Estimates, from a fitted model

Columns: ML-estimated fundamental gap [eV]; ML-estimated isotropic shear modulus [GPa]; ML-estimated Debye temperature θ_D [kelvin]; ML-estimated maximum zone-centre phonon frequency [cm-1]; ML-estimated formation energy [eV atom⁻¹]
Na0.969K0.171Ba1.83Cr4.74Si1.23O12, 2.64 62 486 900 -2.68
KAs2I3O13, 3.90 20.5 264 910 -0.87
In1.51Ga0.49HgSe4, 1.56 17.6 179 250 -0.56
Cr2GeS4, 1.02 42.5 356 390 -0.72
Ca3In4O9, 3.76 57 426 630 -2.42
Cu0.85K0.15F2, 3.15 24.2 335 580 -1.99
Zn0.32Hg0.68Se, 0.52 18.7 172 220 -0.41
CsYCdTe3, 1.82 11.8 143 180 -1.23
rhombohedral ZnIn0.08Ga3.92As4S (#160), 1.58 41.1 323 340 -0.52
CsYS2, 3.89 27.7 268 280 -2.17
Rb2FeP2O6, 3.24 26.5 346 1100 -2.35
NaSi3As3, 1.90 17.9 264 500 -0.29
RuSbAlO4N, 1.86 39.1 375 1000 -1.59
AgVS3, 0.61 26.4 262 420 -0.64
Ca0.92Sr0.08SiO3, 7.24 53 579 1100 -3.39
NaNbCuO4, 2.34 43.1 423 820 -2.16